Compound & Space group & Method & Formation energy from the elements [eV atom⁻¹] \\
\hline
RbRuWTe4 & Pbcm & ML-HSE06 & -0.43 \\
Y3PtNi3 & Imm2 & ML-r2SCAN & -0.59 \\